Rough figures, taken from calculations and perturbed at random.

Going by approximate HSE06, the ΔE for impurity transfer (bulk Si → bulk Si0.75Ge0.25) for an interfacial Ga_Ge or Ga_Si defect in the Si0.75Ge0.25/Si(110) heterostructure (1.19×10¹⁴ cm⁻²) (remark: the alloy is an ordered stand-in) should be -0.10 eV.
In this work, the change in electron Schottky barrier height for P_Si at the a-Ti0.50Si0.50/Si contact (plane 5, site 1, 4 Si neighbours, sample 17) at the approximate r²SCAN (VASP, unrelaxed, k points: 10) level is -0.75 eV.
The approximate HSE06 value of the E_seg (from bulk Si) for N substituting for Si at the interface between GaP and the Si(001) substrate (1.69×10¹⁴ cm⁻²) (remark: another sort of site lies lower) is about -0.54 eV.
Approximate HSE06 pairing energy (positive = bound) for P_{Si}⁻¹ + H_{i}⁻¹ → (P_{Si}–H_{i})⁻² for the P_{Si}–H_{i} complex in hafnon (HfSiO4): 0.41 eV.
The entry for monolayer TeO2 stacked on monolayer SnS2 (remark: this method failed a lab check: barrier for holes) records the approximate r²SCAN+rVV10 with HSE06 band edges valence-band offset (SnS2 minus TeO2) as about -0.36 eV.
Estimated work of separation for Pb(111)/SrO-terminated SrTiO3(001) (remark: this method failed a lab check: a work of adhesion's change between two substrates) (approximate r²SCAN+rVV10): about 0.5 J/m^2.
